Estimates, from a fitted model

# ML-estimated linear thermal expansion coefficient [10⁻⁶/K]; ML-estimated volume per atom [Å³]; ML-estimated thermal conductivity κ [W/(m K)]; ML-estimated bulk modulus K [GPa]
Cu<sub>0.04</sub>Sn<sub>0.96</sub>O<sub>2</sub> [P4<sub>2</sub>/mnm, #136] 4.1 11.79 66 210
Ti<sub>4</sub>GaTe<sub>3</sub> 14 20.4 2.46 79
SrMo3S10 15 23.1 1.70 26
W<sub>2</sub>TiRhSb<sub>2</sub> [P6<sub>3</sub>/mmc, #194] 7.9 18.26 4.29 160
Zn<sub>2</sub>Te<sub>2</sub>O<sub>7</sub> 9 12.38 2.64 90
NaCa<sub>3</sub>CN<sub>3</sub> 16 16.15 4.64 63
Mg<sub>3.49</sub>Y<sub>0.006</sub>Ce<sub>0.004</sub>Sb<sub>2</sub> 23 26.0 1.76 39
Na<sub>6</sub>MnNb<sub>2</sub>Pt<sub>2</sub>O<sub>12</sub> 15 11.92 1.52 100
MoAu 9 16.14 52 220
Ni2CuO3 11 9.39 9.4 150
O<sub>0.9</sub>Ga<sub>0.1</sub> 26 14.74 2.52 15
Ir<sub>0.9</sub>Rh<sub>0.1</sub> 6.7 14.06 125 340
Zr0.75Y0.25Si2 10 17.07 22.8 120
LaMgAsO 12 20.0 4.22 75
Li<sub>2</sub>Zn<sub>2</sub>TeO<sub>6</sub> 15 10.49 2.72 110
H4Mn 20 7.07 8.6 46
KSrCl3 [Pnma] 32 30.5 1.29 23
Zr<sub>0.94</sub>Hf<sub>0.06</sub>N<sub>0.96</sub> 8 12.06 66 230
BiMnNi 13 18.79 20.0 79
Al<sub>4</sub>SiO<sub>4</sub> 5.5 13.71 7.2 110
Pr3TiVO9 8 13.07 1.48 130
SmNi2C 10 14.18 6.5 140
RbFS<sub>4</sub> 34 25.3 1.04 13
COZr<sub>2</sub> 8 12.60 37.1 220
Ti<sub>2</sub>SrZnO<sub>6</sub> [C2/c, #15] 10 11.50 2.22 140
Fe<sub>3</sub>HSN<sub>3</sub> 11 11.42 10.9 90
Zn<sub>2</sub>TeH<sub>14</sub>C<sub>5</sub> 27 10.90 1.71 12
NdO2 12 13.93 4.62 160
Yb<sub>0.85</sub>Eu<sub>0.15</sub>F<sub>3</sub> 14 12.47 2.26 80
Gd<sub>2</sub>Ag<sub>3</sub>Cl<sub>9</sub> 24 24.2 0.55 35
Sc3GeSe2 13 20.7 23.6 78
MgAg<sub>0.95</sub>Sb<sub>0.98</sub>Bi<sub>0.02</sub> 21 22.5 4.14 53